Calculated results with some random noise added

At the approximate HSE06 level, N on O's site next to Sc on Hf's site in HfO2 [Pca21] shows a position of the +2/+1 level above the VBM of 2.07 eV.
According to approximate HSE06, Ca substituting for Al in the first coordination shell of a single Mg atom replacing Al in α-Al2O3 (remark: the host may rearrange around Ca_Al–Mg_Al(+1)) has a transition level above valence band (+1/0) of 0.14 eV.